Machine-learning estimates, not calculations

crystal & space group & case & method & result \\
\hline
4H-SiC & - & B_C substitution next to O in place of one Si atom & ML-HSE06 & binding energy associated with B_C(-1) + O_Si(+2) → B_C–O_Si(+1) 2.93 eV \\
Si2N2O & Cmc21 & first-neighbour pair formed by a single I atom replacing O and a single Ta atom replacing Si & ML-estimated HSE06 & binding energy (positive if they attract) (I_O(+1) + Ta_Si(-1) → I_O–Ta_Si(0)) 2.35 eV \\
Hf0.5Zr0.5O2 in hafnia's polar orthorhombic form, with Hf and Zr in alternate (001) planes & - & substitutional Cd on the Hf site paired with Fe at an interstitial site at nearest-neighbour distance & ML-HSE06 & binding energy of the -1 complex 0.83 eV \\
hafnon (HfSiO4) & - & nearest-neighbour pair of Ti at a site normally held by Hf and substitutional C on the O site & ML-HSE06 & fixed-charge binding energy (q = +4) 1.2 eV \\